These calculated values have been blurred a little, so none is exact

approximate DFT (r2SCAN) predicts that Se migration by the vacancy mechanism in SiC [P63mc] (4H, on Si's site, paired with a vacancy of Si, charge +1, unpaired electrons: 1) has a migration barrier (within the (0 0 1) plane) of 6.22 eV.
approximate hybrid DFT (HSE06) gives the complex formed by an aluminum vacancy and substitutional nitrogen on the oxygen site in alpha-Al2O3 (remark: N_O–v_Al can rearrange into a lower defect; v_Al can rearrange into a lower defect) a binding energy (positive if they attract) (N_O(0) + v_Al(-3) → N_O–v_Al(-3)) of 0.17 eV.
approximate hybrid DFT (HSE06) predicts that the complex formed by substitutional phosphorus on the silicon site and substitutional germanium on the silicon site in quartz (SiO2) [No. 154] has a binding energy (positive if they attract) (Fermi level at the valence band's top) of 0.04 eV.
approximate hybrid DFT (HSE06) gives the complex formed by substitutional tin on the hafnium site and substitutional fluorine on the oxygen site in monoclinic HfO2 a binding energy (positive if they attract) (F_O(+1) + Sn_Hf(0) → F_O–Sn_Hf(+1)) of 0.05 eV.